# Predictions of a model fitted to DFT (not first-principles results)

At the ML-r2SCAN+rVV10 level, the cubic YIr₂(110)/bct In(001) interface shows a ΔΦ (YIr₂ relative to In) of 0.50 eV.

According to ML-r2SCAN+U, CuGaCrO₄ (space group C2/c) has a bulk modulus divided by modulus of rigidity of 2.41.